Estimated by a model fitted to DFT

Pb(001) on top of B-ended VB₂(0001) (aluminium diboride structure)
functional: ML-r2SCAN+rVV10
remark: this method has passed no lab check, and failed one on pairs that react
work of interfacial separation per unit area: 1.55 J/m^2

P6/mmm LaZn5(10-10) on F-43m ZnSe(100)
functional: ML-r2SCAN+rVV10
remark: this method failed a lab check: work of separation
interface separation energy: 1.62 J/m^2

Tl(0001) on B-ended ReB2(0001) (rhenium diboride structure)
functional: ML-r2SCAN+rVV10
remark: this method has passed no lab check, and failed one on pairs that react
work of interfacial separation per unit area: 1.01 J/m^2

P-3m1 TiSe2(0001) on Pm-3m NdCd(111)
functional: ML-r2SCAN+rVV10
interface separation energy: 1.85 J/m^2

SrO(100) deposited on MgSiAs₂(001)
functional: ML-r2SCAN+rVV10
interface separation energy: 0.46 J/m^2

Cmcm CrB(111) on I4/mmm TaNi2(001)
functional: ML-r2SCAN+rVV10
interface separation energy: 4.73 J/m^2

CuAl₂(110) deposited on Au(100)
functional: ML-r2SCAN+rVV10
interface separation energy: 2.95 J/m^2

Mg₂Si(110) deposited on orthorhombic CaSnO₃(100)
functional: ML-r2SCAN+rVV10
interface separation energy: 1.98 J/m^2